Surrogate-model predictions for materials that may not exist (not simulated directly).

At the ML-hybrid DFT (HSE06) level, ZrNbMoS5 (P-1) shows an estimated band gap of 0.10 eV.

According to ML-DFT (r2SCAN), Mg9ScZn3Sn9Au2 (Cm) has a plasma frequency of 3.60 eV.